Machine-learning estimates, not calculations

1. Pm-3m TiRu(110) on R-3m CuGaO2(01-12): surrogate r²SCAN+rVV10 (remark: this method failed a lab check: work of separation) work per unit area to separate the interface into two free surfaces 2.23 J/m²
2. Cu₃Au(110)/orthorhombic BiVO₄(010) stack: surrogate r²SCAN+rVV10 (remark: this method failed a lab check: work of separation) work per unit area to separate the interface into two free surfaces 1.12 J/m²
3. P4/mbm Nb3Si2(100) on R-3m Ba2NF(0001): surrogate r²SCAN+rVV10 (remark: this method failed a lab check: work of separation) work per unit area to separate the interface into two free surfaces 1.19 J/m²
4. CuAu₃(110)/Be(0001) stack: surrogate r²SCAN+rVV10 work per unit area to separate the interface into two free surfaces 2.8 J/m²
5. ScPd₃(110)/K₂PtS₂(011) stack: surrogate r²SCAN+rVV10 (remark: this method failed a lab check: work of separation) work per unit area to separate the interface into two free surfaces 1.11 J/m²
6. Pd₃Sn(111)/SrCO₃(001) stack: surrogate r²SCAN+rVV10 (remark: this method failed a lab check: work of separation) work per unit area to separate the interface into two free surfaces 0.49 J/m²
7. ZrC(100)/Pd₇Se₂(101̄) stack: surrogate r²SCAN+rVV10 work per unit area to separate the interface into two free surfaces 2.66 J/m²
8. hexagonal C(0001)/Au(110) stack: surrogate r²SCAN+rVV10 work per unit area to separate the interface into two free surfaces 0.51 J/m²
9. Re(101̄0)/Pt₂Ge₃(201) stack: surrogate r²SCAN+rVV10 work per unit area to separate the interface into two free surfaces 3.49 J/m²
10. TaNi₂(001)/RbN₃(101) stack: surrogate r²SCAN+rVV10 (remark: this method failed a lab check: work of separation) work per unit area to separate the interface into two free surfaces 0.67 J/m²
11. P63/mmc V2GaC(0001) on Cmcm NiB(010): surrogate r²SCAN+rVV10 work per unit area to separate the interface into two free surfaces 4.67 J/m²
12. I-43m Pd16S7(110) on Pm-3m Sr3BiN(110): surrogate r²SCAN+rVV10 (remark: this method failed a lab check: work of separation) work per unit area to separate the interface into two free surfaces 1.96 J/m²